{"formula": "W", "sg": "Im-3m", "case": "dilute Ge solute", "xc": "ML-DFT-r2SCAN", "heat of solution with respect to the pure elemental solute [eV]": 1.20}
{"formula": "Ti", "sg": "P63/mmc", "case": "dilute Au solute", "xc": "ML-DFT-r2SCAN", "heat of solution with respect to the pure elemental solute [eV]": -0.86}
{"formula": "Ga", "sg": "P6/mmm", "case": "dilute Mg solute", "xc": "ML-DFT-r2SCAN", "heat of solution with respect to the pure elemental solute [eV]": -0.04}
{"formula": "face-centered cubic Pd", "case": "La at infinite dilution", "xc": "ML-DFT-r2SCAN", "heat of solution with respect to the pure elemental solute [eV]": -2.61}